These calculated values have been blurred a little, so none is exact.

Based on approximate HSE06, the binding energy (positive if they attract) (Fermi level at the conduction band's bottom) for an aluminum substitutional on germanium neighboring an aluminum substitutional on germanium in alpha-quartz germanium dioxide is estimated at about -0.93 eV.
With the approximate HSE06 functional, the binding energy (positive if they attract) (Fermi level at the conduction band's bottom) for a silicon substitutional on gallium neighboring a gallium-site vacancy in ZB gallium arsenide (remark: v_Ga can rearrange into a lower defect) works out to about 0.78 eV.
The approximate HSE06 prediction for the binding energy (positive if they attract) (Fermi level at the conduction band's bottom) of a carbon substitutional on sulfur neighboring a carbon substitutional on sulfur in tungstenite (tungsten disulfide) (P63/mmc, no. 194) is 0.25 eV.
Evaluating the binding energy (positive if they attract) (Fermi level at mid-gap) for Bi on Ge's site next to interstitial H in diamond-cubic Ge (Fd-3m) with approximate HSE06 gives 1.0 eV.
Going by approximate r2SCAN, the binding energy (positive if they attract) (Mg_Hf(0) + Ta_Hf(+1) → Mg_Hf–Ta_Hf(+1)) for a magnesium substitutional on hafnium neighboring a tantalum substitutional on hafnium in baddeleyite-type hafnium oxide (remark: the host may rearrange around Mg_Hf–Ta_Hf(+1)) should be 0.26 eV.
For Al on Hf's site next to Ti on Hf's site in HfO2 (Pca21), the binding energy (positive if they attract) (Al_Hf(-1) + Ti_Hf(-1) → Al_Hf–Ti_Hf(-2)) expected from approximate r2SCAN is -0.6 eV.
Turning to a zirconium substitutional on lanthanum neighboring a lanthanum-site vacancy in hexagonal lanthanum oxide (P-3m1, no. 164) (remark: the host may rearrange around Zr_La–v_La(-4); Zr_La–v_La(-4) may not be converged), the approximate HSE06 binding energy (positive if they attract) (Zr_La(-1) + v_La(-3) → Zr_La–v_La(-4)) amounts to about 0.52 eV.
For a scandium substitutional on zirconium neighboring a fluorine interstitial in monoclinic zirconia (P21/c, no. 14) (remark: Sc_Zr–F_i(0) can rearrange into a lower defect; the host may rearrange around Sc_Zr–F_i(0); Sc_Zr–F_i can rearrange into a lower defect; the host may rearrange around Sc_Zr(+1); F_i(+1) can rearrange into a lower defect; F_i can rearrange into a lower defect), the binding energy (positive if they attract) (Fermi level at the host's own trapped hole's level) at the approximate HSE06 level of theory is about 0.4 eV.
For a zirconium substitutional on yttrium neighboring an oxygen-site vacancy in cubic yttrium oxide (Ia-3, no. 206), the binding energy (positive if they attract) (Zr_Y(+1) + v_O(0) → Zr_Y–v_O(+1)) at the approximate HSE06 level of theory is about 0.29 eV.
Modelling Ta on Hf's site next to Y on Hf's site in HfO2 (Pca21) (remark: some electrons of Ta_Hf–Y_Hf(-5) may be the host's own; Ta_Hf–Y_Hf(-5) may not be converged; some electrons of Ta_Hf(-4) may be the host's own) with approximate PBE0, one finds that the binding energy (positive if they attract) (Ta_Hf(-4) + Y_Hf(-1) → Ta_Hf–Y_Hf(-5)) is about -0.66 eV.
For tellurium on a lattice site neighboring a silicon self-interstitial in silicon-I (remark: the host may rearrange around Te_Si–Si_i(0)), the binding energy (positive if they attract) (Te_Si(0) + Si_i(0) → Te_Si–Si_i(0)) at the approximate HSE06 level of theory is about 1.7 eV.
For a fluorine substitutional on oxygen neighboring a fluorine substitutional on oxygen in m-zirconia, the approximate HSE06 binding energy (positive if they attract) (Fermi level at mid-gap) is about 0.3 eV.
Checked the approximate HSE06 binding energy (positive if they attract) (F_O(+1) + v_Si(0) → F_O–v_Si(+1)) for a fluorine substitutional on oxygen neighboring a silicon-site vacancy in disilicon dinitride oxide (Cmc21, no. 36) (remark: the host may rearrange around F_O–v_Si(+1); v_Si can rearrange into a lower defect) and got about 3.48 eV.
For a hafnium substitutional on yttrium neighboring an oxygen-site vacancy in cubic yttrium oxide (Ia-3, no. 206), approximate HSE06 gives the binding energy (positive if they attract) (Hf_Y(0) + v_O(-1) → Hf_Y–v_O(-1)) as 0.1 eV.
Note that the approximate HSE06 binding energy (positive if they attract) (Fermi level at mid-gap) for a beryllium substitutional on gallium neighboring a silicon substitutional on arsenic in cubic gallium arsenide is about -0.2 eV.
The value we adopt for the approximate r2SCAN binding energy (positive if they attract) (H_i(+1) + O_i(0) → H_i–O_i(+1)) of a hydrogen interstitial neighboring an oxygen interstitial in diamond cubic silicon is 0.24 eV.
